A fitted model's guesses for real and hypothetical materials:

Calculations on Mg3Sb2(10-11) contacted by MnGa(101) with ML-r2SCAN+rVV10 with HSE06 band edges (remark: this method failed a lab check) yield an electron barrier of 0.10 eV. With ML-HSE06, we obtain for the cesium thallium zinc oxide Cs2Tl4Zn2O5 (C2/m) a predicted band gap of 2.08 eV. With ML-r2SCAN, we obtain for the (11-22) surface of Hf5Sn4 (P63/mcm) a surface energy of 1.45 J/m2. With ML-r2SCAN+rVV10, we obtain for amorphous P70Si30 oxynitride with 5% N (remark: a learned potential made the glass) a density of 2.49 g/cm³. Calculations on a-TiO2-PbO-Bi2O3 (molar ratio 61.2:29.5:9.3) with ML-r2SCAN (remark: a learned potential made the glass) yield a static dielectric constant of 28.4. Calculations on AlSiO3 (P31m) with ML-HSE06 yield a formation energy of -2.82 eV/atom. Calculations on a-Se43S25Sb22Ge10 with ML-HSE06 (remark: a learned potential made the glass) yield a predicted gap without tail states of 2.13 eV. Calculations on the (001) surface of indium chromium nitride InCrN (P4/nmm) with ML-BEEF-vdW, on RPBE's structures yield an adsorption energy of CO by BEEF-vdW of -0.09 eV. With ML-r2SCAN, we obtain for YPaO4 (Fd-3m) a formation energy of -3.92 eV/atom. With ML-r2SCAN, we obtain for a dilute Sc impurity in Ta (Im-3m) a heat of solution from its element of 0.85 eV. With ML-r2SCAN+rVV10, we obtain for Li2(OH)I (101) (Pnma) an ionization potential of 6.22 eV. Calculations on amorphous SiO2-doped GeO2 (10 mol% SiO2) with ML-r2SCAN+rVV10 (remark: a learned potential made the glass) yield a formation energy of -1.84 eV/atom.